ML-r²SCAN gives tetragonal Ag7SbSe2 (I4/mmm) a cohesive energy of 2.8 eV/atom.
ML-r²SCAN predicts that orthorhombic MoFe6Zr5 (Immm) has a cohesive energy of 5.2 eV/atom.
ML-r²SCAN gives hexagonal W6Rb2N9 (P-62m) a cohesive energy of 6.0 eV/atom.
ML-r²SCAN predicts that cubic In7Ca (Fm-3m) has a cohesive energy of 2.5 eV/atom.